Rough figures, taken from calculations and perturbed at random

Compound, Space group, Case, Functional, Remark, Result
4H-SiC, -, boron replacing a carbon atom paired with sulfur at a carbon site, approximate HSE06, -, binding energy (positive if they attract) (B_C(-1) + S_C(+2) → B_C–S_C(+1)) 0.95 eV
HfO2, Pca21, substitutional Y on the Hf sublattice beside C on the O site, approximate HSE06, the host may rearrange around C_O–Y_Hf(+3); the host may rearrange around C_O(+4), complex binding energy for total charge +3 0.39 eV
HfZrO4, Pc, "scandium on the hafnium site paired with a tantalum atom occupying a hafnium site, an ordered alloy", approximate HSE06, -, binding energy of the pair in charge state -1 0.11 eV